| formula | functional | interfacial energy [J/m2] |
|---|---|---|
| Nb3Te4/4H-SiC(0001) | ML-r2SCAN | 1.95 |
| LaPt5/ZnO(0001) | ML-r2SCAN | 0.04 |
| GdB2/Ge(001) | ML-r2SCAN | 0.35 |
| Rh2Si/AlN(10-10) | ML-r2SCAN | 2.21 |
| Ti3Ir/diamond(110) | ML-r2SCAN | 2.71 |
| YGa2/Si(110), with interfacial Ge | ML-r2SCAN | 0.72 |
| PdCoO2/GaN(10-10) | ML-r2SCAN | -0.45 |
| ScRh/GaN(10-10) | ML-r2SCAN | 0.38 |
| ScRe2/diamond(111) | ML-r2SCAN | 3.15 |
| MgRh/InP(001) | ML-r2SCAN | -0.19 |
| Hf2Si/GaSb(001) | ML-r2SCAN | 0.88 |
| ZrGa/β-Ga2O3(-201) | ML-r2SCAN | -1.48 |
| TiCo2/6H-SiC(000-1) | ML-r2SCAN | 1.62 |
| ScGa2/InGaAs2(110) | ML-r2SCAN | 0.43 |
| Pt3Ga/GaN(000-1) | ML-r2SCAN | 0.84 |
| Ta2AlC/Cd2SeTe(110) | ML-r2SCAN | 0.61 |
| Au3Cu/AlSb(001) | ML-r2SCAN | 0.10 |
| Ti2Cu3 on CdS(000-1) | ML-r2SCAN | -1.01 |
| Y5Sn3/GaAs(001) | ML-r2SCAN | -0.95 |
| ZrNi2Ga/O-terminated diamond(001) | ML-r2SCAN | -3.94 |
| La2Sb on GaAs(110) | ML-r2SCAN | -1.22 |
| Ni4B3 on 3C-SiC(001) | ML-r2SCAN | 1.49 |
| Y5Sn3 on ZnTe(110) | ML-r2SCAN | -0.74 |
| PtZn/4H-SiC(0001) | ML-r2SCAN | 1.27 |